Compound & Symmetry & Case & Method & Remark & Result \\
\hline
TiV2InHO8 & Cmc21 & temperature: 300 & ML-r2SCAN+rVV10 & - & mean lattice thermal conductivity with one isotope of each element at 300 K by the Boltzmann equation in r2SCAN 3.9 W/(m K) \\
tetragonal Mo5Si3 (110)/triclinic HfZrO4 (001) [baddeleyite (001)] interface & - & - & ML-r2SCAN+rVV10 with HSE06 band edges & this method failed a lab check & electron barrier 1.36 eV \\
amorphous B66Ni22Si12 oxide & - & - & ML-r2SCAN+rVV10 & a learned potential made the glass & formation energy -2.45 eV/atom \\
(1 0 2) Ta4Nb3Pd surface & No. 123 & - & ML-r²SCAN & - & surface energy 2.53 J/m² \\